ML estimates for known or invented materials (not calculations).

With ML-r2SCAN+rVV10 shifted to the HSE06 gap, we obtain for H20O2Si17 (P-1) a 589 nm birefringence of 0.195.